Machine-learning estimates, not calculations

ML-estimated r2SCAN+rVV10 gives a tetragonal PdHg(101)/body-centered cubic Mo(110) stack a work of separation of 3.43 J/m².
ML-estimated r2SCAN+rVV10 gives a cubic Laves phase NdMg2(100)/orthorhombic AlGaN2(010) [wurtzite (10-10)] stack (remark: this method failed a lab check: work of separation) a work of separation of 2.38 J/m².
ML-estimated r2SCAN+rVV10 gives a tetragonal MoSi2(001)/Pu2C3-type Y2C3(110) stack a work of separation of 2.65 J/m².
ML-estimated r2SCAN+rVV10 gives a C54 RuAl2(001)/orthorhombic Cs2Se3(110) stack a work of separation of 0.93 J/m².